Approximate values from a learned model for known or invented materials:

| formula | space group | theory | interband imaginary permittivity ε″ at 0.5 eV |
|---|---|---|---|
| PtIrS4 | P2/m | ML-r²SCAN+rVV10 | 19.7 |
| MgRh2Zn2 | P4/mbm | ML-r²SCAN | 39.7 |
| Pd8SiAs2 | C2/m | ML-r²SCAN | 63 |
| MgFe14Ga | P4/mmm | ML-r²SCAN | 76 |